Compound	Space group	System	Theory	Remark	Result
(100)-oriented NdZnAsO surface	P4/nmm, #129	from the bulk band edges	ML-HSE06	4f levels left out	ionization energy 4.01 eV
iridium ditelluride on an InAlP$_2$(001) substrate	-	-	ML-r2SCAN	-	interface energy 0.65 J/m^2
Ca$_2$SnGeP$_4$	I-4, #82	temperature: 300	ML-r2SCAN	-	average lattice thermal conductivity κ$_L$ at 300 K without isotope scattering (Boltzmann transport equation, r2SCAN) 1.54 W m-1 K-1
C$_{14}$H$_{15}$NO$_3$	P2$_1$, #4	-	ML-r2SCAN+rVV10	-	predicted energy band gap 3.43 eV
Li$_3$In$_4$CuNi$_3$	Cmme, #67	nickel vacancy diffusion, path: the easiest	ML-r2SCAN on a learned potential's paths	-	migration barrier E$_m$ 1.16 eV
tin(101)–1L-PtSe$_2$ interface	-	-	ML-r2SCAN+rVV10	-	unrelaxed W$_{sep}$ 0.48 J/m^2
amorphous titanium zirconium hafnium oxide (Ti$_{0.45}$Zr$_{0.42}$Hf$_{0.13}$O$_2$)	-	-	ML-r2SCAN+rVV10	a learned potential made the glass	material density 5.41 g/cm^3
SrV$_2$Zn$_2$O$_8$	C2/c, #15	-	ML-r2SCAN	-	average lattice thermal conductivity κ$_L$ at 300 K without isotope scattering (Boltzmann transport equation, r2SCAN) 1.01 W m-1 K-1
K4Ba2H19Ir3	Pca21	-	ML-r2SCAN	-	clamped-ion dielectric permittivity ε(∞) 3.42
amorphous SiO2/HfO2 with an oxide layer of 75% Nb and 25% Te	-	-	ML-r2SCAN	a learned potential made the glass; this method failed a lab check; the HfO2 is largely crystalline	ΔV$_T$ -0.476 V
Sc$_6$Co$_2$Ga	Immm, #71	-	ML-PBEsol	-	electrical resistivity at 300 K 177 uOhm cm
BaSnBiSb$_3$S$_8$	Pbcn, #60	-	ML-r2SCAN+rVV10	without LO-TO splitting	top zone-centre optical mode 347 cm^-1